a-Sr19Ta10.7Y7.9Al2O60.5 by ML-r2SCAN+rVV10 (remark: a learned potential made the glass) → gravimetric density 5.65 g cm⁻³
NaNdTi2O6 (space group Pmc21), (100) surface, from the bulk band edges by ML-HSE06 (remark: 4f levels left out) → ionization potential (IP) 6.81 eV
amorphous Ga2Ti2O7/1L-MoSe2 by ML-r2SCAN with hybrid band edges (remark: a learned potential made the glass; this method failed a lab check) → barrier height for electrons going from MoSe2 to Ga2Ti2O7 0.53 eV
ZrCuNi metallic glass (atomic ratio Zr:Cu:Ni = 63:34:3) by ML-r2SCAN (remark: a learned potential made the glass) → gravimetric density 7.12 g cm⁻³
As4 Rb3 Sb1 Te6 (space group P3) by ML-r2SCAN and r2SCAN+rVV10 → static dielectric constant κ 13.0
P solute in Mo at 800 K by ML-r2SCAN → grain-boundary segregation free energy ΔG_seg -1.77 eV
Ba1 Co1 F15 Rb4 V2 (space group Aea2) by ML-r2SCAN+U → valence-band hole effective mass 47 m₀
Nb4 O18 Sn1 Sr6 (space group R-3m) by ML-r2SCAN → electron band mass 1.88 m₀
Ca(111)/VC(110) interface by ML-r2SCAN+rVV10 (remark: this method failed a lab check) → interface separation energy 3.06 J/m2
O24 P6 Sn4 Sr1 (space group R-3), neutral vacancy on the O sublattice (VO), O-rich chemical potentials by ML-r2SCAN+U → energy of formation 4.51 eV
amorphous Si16Ga3Te81 by ML-r2SCAN+D3 (remark: a learned potential made the glass) → form. energy 0.04 eV atom⁻¹
Nd2Sc2Ga3B9H48 (space group P1), Mg on Nd's site by ML-HSE06 (remark: further charges may be stable; 4f levels left out) → charge-state transition level (0/-) referenced to the VBM 1.66 eV